Machine-learning estimates, not calculations

According to ML-estimated r2SCAN+rVV10, Pmmn Cu3Al(100) on Pbcn W2C(010) has a work of separation of 4 J/m².
According to ML-estimated r2SCAN+rVV10, I4/mcm Co2B(101) on R-3c AlF3(10-14) (remark: this method failed a lab check: work of separation) has a work of separation of 0.86 J/m².